# Output of a DFT surrogate for real and hypothetical materials (not calculations)

With ML-r2SCAN on a learned potential's paths, we obtain for Pd vacancy hopping in palladium (Pd) (space group P63/mmc) (path: the easiest) an Em of 0.87 eV. Calculations on Au vacancy hopping in MgAu3In (space group Cm) (path: the easiest) with ML-r2SCAN on a learned potential's paths yield an Em of 0.55 eV. Calculations on diffusion of interstitial Cu in Cu4InGaO7 (space group P63/mmc) (ion charge: 2, path: the easiest) with ML-r2SCAN on a learned potential's paths yield an Em of 0.51 eV. Calculations on C migration by the vacancy mechanism in Ti3GaC4 (space group Pm-3m) (path: the easiest) with ML-r2SCAN on a learned potential's paths yield an Em of 1.62 eV. Calculations on Pt vacancy hopping in SrPtBi (space group I41md) (path: the easiest) with ML-r2SCAN on a learned potential's paths yield an Em of 1.20 eV. With ML-HSE06 on a learned potential's paths, we obtain for Cu vacancy hopping in Cu2CdSiNi2S2 (space group C2) (ion charge: 1, path: the easiest) an Em of 0.53 eV. Calculations on Co vacancy hopping in MnCo5Ga2 (space group I4/mmm) (path: the easiest) with ML-r2SCAN on a learned potential's paths yield an Em of 1.33 eV. With ML-r2SCAN on a learned potential's paths, we obtain for La vacancy hopping in LaFeS3 (space group Pnma) (ion charge: 3, path: the easiest) an Em of 1.85 eV. Calculations on vanadium vacancy hopping in V5Ge3 (space group C2/c) (path: the easiest) with ML-r2SCAN on a learned potential's paths yield an Em of 1.56 eV. Calculations on diffusion of interstitial Cd in ordered Mg0.5Cd0.5GeP2 (space group I-4) (ion charge: 3, path: the easiest) with ML-r2SCAN on a learned potential's paths yield an Em of 0.33 eV. With ML-HSE06 on a learned potential's paths, we obtain for Ba migration by the vacancy mechanism in Ba24Sr7CaO32 (space group R3m) (charge: 2, path: the easiest) an Em of 1.26 eV. With ML-HSE06 on a learned potential's paths, we obtain for diffusion of interstitial O in Sr2CuHgO4 (space group P4/mmm) (ion charge: -2, path: the easiest) an Em of 1.00 eV. Calculations on Cu vacancy hopping in CaYCuTe2S (space group Cmcm) (ion charge: 1, path: the easiest) with ML-r2SCAN on a learned potential's paths yield an Em of 0.67 eV. With ML-r2SCAN on a learned potential's paths, we obtain for Y vacancy hopping in YSbO4 (space group P2/c) (ion charge: 3, path: the easiest) an Em of 2.91 eV. Calculations on diffusion of interstitial Cd in Cs4Rb2CdSe4 (space group P63mc) (ion charge: 2, path: the easiest) with ML-HSE06 on a learned potential's paths yield an Em of 0.52 eV. With ML-HSE06 on a learned potential's paths, we obtain for O vacancy hopping in Ra4Mn3O10 (space group Cmce) (ion charge: -2, path: the easiest) an Em of 0.63 eV.